| Compound | Symmetry | Theory | Result |
|---|---|---|---|
| SrIrF6 | R-3 | ML-HSE | predicted band gap with spin-orbit coupling 2.21 eV |
| orthorhombic Ca₂MnTe₃ | Cmcm | ML-r2SCAN+rVV10 shifted to the HSE06 gap | onset of direct absorption at 10 per μm 2.98 eV |
| rhombohedral HoCu₃Al₇ | R3̄c | ML-r²SCAN | Poisson ratio 0.209 |
| trigonal Y₂Mg₃Ga₃SbPd₃ | P3̄m1 | ML-r²SCAN | universal anisotropy index 1.00 |